Predictions of a model fitted to DFT for possibly hypothetical materials:

## rhombohedral Mg6Mn3V8W3N14 [No. 166], (02-21) surface
ML-DFT (r2SCAN) results
surface energy: 2.18 J m-2

## tetragonal LaC [No. 139], (001) surface
ML-DFT (r2SCAN) results
surface energy: 0.67 J m-2

## orthorhombic Ge6ZnIn5 [No. 65], (010) surface
ML-DFT (r2SCAN) results
surface energy: 0.47 J m-2

## orthorhombic W2N [No. 63], (110) surface
ML-DFT (r2SCAN) results
surface energy: 2.94 J m-2